# Estimates from a network trained on simulations for known or invented materials

ML-r2SCAN+rVV10 gives Ti(0001) on top of ReB2(11−20) (remark: this method failed a lab check) a contact angle of 0 deg.
ML-r2SCAN predicts that trigonal Zr3Si4C2N12 in P31m has a volumetric mass density of 3.43 g/cm3.